Rough figures, taken from calculations and perturbed at random

At the approximate hybrid DFT (HSE06) level, a Sc-on-Zr substitution neighboring a N-on-O substitution in monoclinic zirconia (P21/c) shows a binding energy of the complex for n-type limit, E_F = E_c (positive = bound) of -0.11 eV.
At the approximate hybrid DFT (HSE06) level, a Mg-on-B substitution neighboring a B-on-N antisite in hexagonal boron nitride (remark: B_N–Mg_B(-3) has rearranged away from the named sites; B_N–Mg_B(-3) may not be converged) shows a (3-/-) transition level above the valence band of 5.2 eV.